These calculated values have been blurred a little, so none is exact

## diamond cubic Si (space group Fd-3m), Al substituting for Si paired with a missing Si atom
approximate HSE06 results
pair binding energy (Al_Si(-1) + v_Si(-1) → Al_Si–v_Si(-2)): 0.79 eV

## monoclinic HfO2, N_O-V_O complex
approximate HSE06 results
binding energy (attraction positive) for N_O(-1) + v_O(-1) → N_O–v_O(-2): -0.55 eV